Estimates from a network trained on simulations for real and hypothetical materials (not first-principles results).

ML-DFT-r2SCAN run on Be4Ge3O10 (space group Pbca), T = 300 K finished: lattice thermal conductivity κL = 13.9 W m-1 K-1
ML-DFT-r2SCAN run on BaYGaO4 (space group P21/c) finished: below-gap reflectance = 0.100
ML-r²SCAN+rVV10 run on Fddd BaAu2P4(011) on F-43m BAs(111)B finished: dipole potential step across the interface = -0.74 eV
ML-DFT-r2SCAN run on Ta6GeBi (space group Pm-3) finished: Re(ε) at 633 nm = 6.0
ML-r²SCAN with spin–orbit coupling run on Li2MgSiSe4 (space group R-3) finished: CB spin splitting = 0.0 meV
ML-r²SCAN with spin–orbit coupling run on LaSc(PO4)2 (space group P-3) finished: CB spin splitting = 0.0 meV
ML-r²SCAN+U run on NaCd6O6(O2) (space group I-43m) finished: theoretical density = 6.65 g/cm^3
ML-r²SCAN+U run on BaNiSnO4 (space group P422) finished: ν = 0.325
ML-r²SCAN+U run on Ag2Co(BO3)2 (space group C2) finished: band-gap shift per unit pressure = -1 meV/GPa
ML-DFT-r2SCAN run on TmMn2Al10Pb8W2 (space group Cm) finished: elastic modulus (E) = 84 GPa
ML-r²SCAN+rVV10 shifted to the HSE06 gap run on Zr5H6N10S (space group P-1) finished: index of refraction n for 589 nm light = 2.54
ML-DFT-PBEsol run on Zr3Cr4Fe2 (space group P-1) finished: modulus of the electron spin polarization P(EF) = 2.0 %
ML-r²SCAN with spin–orbit coupling run on KSrBiBr6 (space group P-31c) finished: CB spin splitting = 0.0 meV
ML-r²SCAN+rVV10 run on Fm-3m Fe3Si(111) on Im-3m Li(110) finished: minimum interfacial distance = 2.49 angstrom
ML-DFT-r2SCAN run on Mg2TaN3 (space group P21/c) finished: estimated volume deformation potential of the minimum direct band gap = 1.68 eV
ML-DFT-r2SCAN run on Cr3Pd12Cu (space group P4/mmm), neutral vacant Pd site, in the palladium-rich limit finished: formation energy before geometry optimization = 1.34 eV